Estimated by a model fitted to DFT

{"compound": "baddeleyite-type hafnium dioxide", "system": "Ni–Br defect pair (Ni_{i}–Br_{O})", "method": "ML-estimated HSE06", "remark": "shallow levels aren't counted", "E(6+/4+) - E_VBM [eV]": 0.14}